Q: What does ML-r2SCAN+U give for Ca2FeO3F in P4/nmm?
A: The effective mass of electrons is 22.0 m0.

Task: estimate the ML-r2SCAN+rVV10 result for C10H6O4 in Fdd2.
Answer: effective mass of electrons 4.4 m0

Q: What does ML-r2SCAN+rVV10 give for Mg(SCN)2·4H2O in P21/c?
A: The effective mass of electrons is 1.61 m0.

Q: What does ML-r2SCAN give for CsNb(PO4)2 in C2/m?
A: The effective mass of electrons is 1.67 m0.

Q: What does ML-r2SCAN+rVV10 give for Rb3TeS2 in P-62m?
A: The effective mass of electrons is 0.41 m0.

Task: estimate the ML-r2SCAN+rVV10 result for TlAg2Br2Cl in P21/m.
Answer: effective mass of electrons 0.66 m0

Q: What does ML-r2SCAN give for Be6Ga8AlGe6B3N24 in P1?
A: The effective mass of electrons is 0.32 m0.

Q: What does ML-r2SCAN give for CaGe3Se4 in Cmcm?
A: The effective mass of electrons is 0.188 m0.

Q: What does ML-r2SCAN+rVV10 give for Rb2HgBrCl3 in Aea2?
A: The effective mass of electrons is 0.56 m0.

Q: What does ML-r2SCAN give for hafnium oxysulfide in P213?
A: The effective mass of electrons is 1.32 m0.

Task: estimate the ML-r2SCAN result for Cs2Ga2As2O7 in Imm2.
Answer: effective mass of electrons 1.09 m0

Q: What does ML-r2SCAN+rVV10 give for Cs2CaIBr3 in Immm?
A: The effective mass of electrons is 0.40 m0.

Q: What does ML-r2SCAN+rVV10 give for RbGaTe2 in I4/mcm?
A: The effective mass of electrons is 0.30 m0.

Q: What does ML-r2SCAN give for ordered CsAcTa1.5Nb0.5O7 in P4mm?
A: The effective mass of electrons is 0.56 m0.

Q: What does ML-r2SCAN+rVV10 give for Cs2PdBrCl3 in P4/nmm?
A: The effective mass of electrons is 1.07 m0.

Q: What does ML-r2SCAN give for Sr7Mg2Si3N10 in F-43c?
A: The effective mass of electrons is 0.40 m0.

Task: estimate the ML-r2SCAN+U result for CoSbF5 in C2/c.
Answer: effective mass of electrons 7.5 m0

Task: estimate the ML-r2SCAN result for Ra3MgVNbO9 in P3m1.
Answer: effective mass of electrons 2.9 m0

Task: estimate the ML-r2SCAN result for Ti2GeWN6 in Cc.
Answer: effective mass of electrons 0.89 m0

Q: What does ML-r2SCAN give for LaSiBO5 in Cc?
A: The effective mass of electrons is 19.9 m0.

Q: What does ML-r2SCAN give for KCeBe2H8 in P21/m?
A: The effective mass of electrons is 37 m0.

Task: estimate the ML-r2SCAN+rVV10 result for C5H5Cs in Pnma.
Answer: effective mass of electrons 1.74 m0

Q: What does ML-HSE06 with spin-orbit coupling where it matters give for LiSr2US5 in Cmc21?
A: The effective mass of electrons is 7.5 m0.

Q: What does ML-r2SCAN+rVV10 give for C14H11FN2OSe in P-1?
A: The effective mass of electrons is 5.7 m0.

Task: estimate the ML-r2SCAN result for Ca3TaAs3O in Pnma.
Answer: effective mass of electrons 0.89 m0

Q: What does ML-r2SCAN+rVV10 give for C18H32CuN2O8As2 in P-1?
A: The effective mass of electrons is 27.2 m0.

Task: estimate the ML-r2SCAN+U result for Li2TiCoO4 in I-42m.
Answer: effective mass of electrons 2.05 m0

Q: What does ML-r2SCAN give for Sr2GaNbO6 in Pmmn?
A: The effective mass of electrons is 1.71 m0.

Q: What does ML-r2SCAN give for Sr2AsO3N in Pna21?
A: The effective mass of electrons is 0.44 m0.

Q: What does ML-r2SCAN+U give for LiLaBr4 in Imma?
A: The effective mass of electrons is 4.8 m0.

Q: What does ML-r2SCAN+U give for tin sesquioxide in P-1?
A: The effective mass of electrons is 0.68 m0.

Task: estimate the ML-r2SCAN+rVV10 result for Cs2HfSe3 in Cmcm.
Answer: effective mass of electrons 0.66 m0